CuCl2 [P21/c]
functional: ML-DFT (r2SCAN)
bandgap pressure coefficient αP: -54 meV/GPa

SrVHTeS6 [Pmma]
functional: ML-DFT (r2SCAN)
bandgap pressure coefficient αP: -74 meV/GPa

TeZrSe₃ [#62]
functional: ML-r²SCAN+rVV10
bandgap pressure coefficient αP: -55 meV/GPa

La₃RuN₄S [#7]
functional: ML-DFT (r2SCAN)
bandgap pressure coefficient αP: -7 meV/GPa

BaSn₃S₄ [#6]
functional: ML-r²SCAN+rVV10
bandgap pressure coefficient αP: -42 meV/GPa

C₁₄H₂₀Br₂N₂Na₂O₇S₂ [#5]
functional: ML-r²SCAN+rVV10
bandgap pressure coefficient αP: -24 meV/GPa

TlLaO3 [P3m1]
functional: ML-DFT (r2SCAN)
bandgap pressure coefficient αP: 20 meV/GPa

Sn₃Ge₅S₁₂ [#1]
functional: ML-DFT (r2SCAN)
bandgap pressure coefficient αP: -93 meV/GPa